Surrogate-model predictions for known or invented materials (not first-principles results):

Task: estimate the ML-r2SCAN+rVV10 with HSE06 band edges result for single-layer HfSe2 supported on Y(10-10) (remark: this method failed a lab check).
Answer: Schottky barrier height for electrons 0.24 eV

Q: What does ML-r2SCAN+rVV10 with HSE06 band edges give for single-layer PtS2 supported on Pt3Sn(111) (remark: this method failed a lab check)?
A: The Schottky barrier height for electrons is 1.05 eV.

Q: What does ML-r2SCAN+rVV10 with HSE06 band edges give for single-layer SnSe2 supported on Mg(0001) (remark: this method failed a lab check)?
A: The Schottky barrier height for electrons is 0.09 eV.

Q: What does ML-r2SCAN+rVV10 with HSE06 band edges give for single-layer InSe supported on TiSe2 (remark: this method failed a lab check)?
A: The Schottky barrier height for electrons is 1.34 eV.

Q: What does ML-r2SCAN+rVV10 with HSE06 band edges give for single-layer SnO supported on AuAl2(111) (remark: this method failed a lab check)?
A: The Schottky barrier height for electrons is 1.62 eV.

Task: estimate the ML-r2SCAN+rVV10 with HSE06 band edges result for single-layer ZrS3 supported on ZrSiSe (remark: this method failed a lab check).
Answer: Schottky barrier height for electrons 0.29 eV

Q: What does ML-r2SCAN+rVV10 with HSE06 band edges give for monolayer GaSe on TiN(100) (remark: this method failed a lab check)?
A: The Schottky barrier height for electrons is 0.26 eV.

Task: estimate the ML-r2SCAN+rVV10 with HSE06 band edges result for monolayer MoSi2N4 on graphite (remark: this method failed a lab check).
Answer: Schottky barrier height for electrons 0.98 eV

Q: What does ML-r2SCAN+rVV10 with HSE06 band edges give for monolayer WSi2N4 on Mo(111) (remark: this method failed a lab check)?
A: The Schottky barrier height for electrons is 0.26 eV.

Q: What does ML-r2SCAN+rVV10 with HSE06 band edges give for monolayer PtTe2 on Hf(0001) (remark: this method failed a lab check)?
A: The Schottky barrier height for electrons is 1.01 eV.

Task: estimate the ML-r2SCAN+rVV10 with HSE06 band edges result for single-layer α-In2Se3 (octahedral In down) supported on PtTe2 (remark: this method failed a lab check).
Answer: Schottky barrier height for electrons -0.41 eV

Task: estimate the ML-r2SCAN+rVV10 with HSE06 band edges result for single-layer PtTe2 supported on TaC(100) (remark: this method failed a lab check).
Answer: Schottky barrier height for electrons 0.53 eV

Q: What does ML-r2SCAN+rVV10 with HSE06 band edges give for monolayer InSe on VS2 (remark: this method failed a lab check)?
A: The Schottky barrier height for electrons is 1.40 eV.

Task: estimate the ML-r2SCAN+rVV10 with HSE06 band edges result for single-layer WSSe (Se side down) supported on Al(110) (remark: this method failed a lab check).
Answer: Schottky barrier height for electrons 0.69 eV

Task: estimate the ML-r2SCAN+rVV10 with HSE06 band edges result for single-layer α-In2Se3 (octahedral In down) supported on Ru(0001) (remark: this method failed a lab check).
Answer: Schottky barrier height for electrons -0.34 eV

Q: What does ML-r2SCAN+rVV10 with HSE06 band edges give for single-layer MoSe2 supported on NbC(100) (remark: this method failed a lab check)?
A: The Schottky barrier height for electrons is 0.30 eV.